Estimates from a network trained on simulations for materials that may not exist (not simulated directly).

[ML-hybrid DFT (HSE06)] orthorhombic CdGeAsP (space group #24), beryllium substituting for cadmium (remark: further charges may be stable): (0/1-) defect level above the top of the valence band = 1.47 eV
[ML-DD-RSH-CAM] tetragonal MgSrSbF (space group #129), lithium substituting for magnesium (remark: further charges may be stable): (0/1-) defect level above the top of the valence band = 0.02 eV
[ML-r2SCAN with HSE06 band edges] triclinic In2O5P (space group #2), nitrogen substituting for oxygen (remark: further charges may be stable): (0/1-) defect level above the top of the valence band = 1.37 eV
[ML-r2SCAN with HSE06 band edges] tetragonal ZnSrF4 (space group #88), lithium substituting for strontium (remark: further charges may be stable): (0/1-) defect level above the top of the valence band = 2.05 eV
[ML-hybrid DFT (HSE06)] orthorhombic CaMn2Se2S (space group #36), vacancy on the sulfur sublattice (remark: further charges may be stable): (0/1-) defect level above the top of the valence band = 2.89 eV
[ML-hybrid DFT (HSE06)] rhombohedral Sr2C2S (space group #166), vacancy on the carbon sublattice (remark: further charges may be stable): (0/1-) defect level above the top of the valence band = 2.81 eV
[ML-r2SCAN with HSE06 band edges] orthorhombic CaB4S7 (space group #31), platinum substituting for boron (remark: further charges may be stable): (0/1-) defect level above the top of the valence band = 1.73 eV
[ML-r2SCAN with HSE06 band edges] orthorhombic Al4CTe4 (space group #36), vacancy on the tellurium sublattice (remark: further charges may be stable): (0/1-) defect level above the top of the valence band = 1.38 eV
[ML-r2SCAN with HSE06 band edges] trigonal Ga20CdP20S (space group #143), phosphorus antisite on the sulfur site (remark: further charges may be stable): (0/1-) defect level above the top of the valence band = 0.09 eV
[ML-r2SCAN with HSE06 band edges] monoclinic Sc2SrSi3O10 (space group #11), magnesium substituting for scandium (remark: further charges may be stable): (0/1-) defect level above the top of the valence band = 1.47 eV
[ML-r2SCAN+rVV10 with HSE06 band edges] monoclinic As2S3 (space group #14), chromium substituting for arsenic (remark: further charges may be stable): (0/1-) defect level above the top of the valence band = 2.02 eV
[ML-hybrid DFT (HSE06)] orthorhombic Mg2SiO4 (space group #62), nitrogen substituting for oxygen (remark: further charges may be stable): (0/1-) defect level above the top of the valence band = 2.79 eV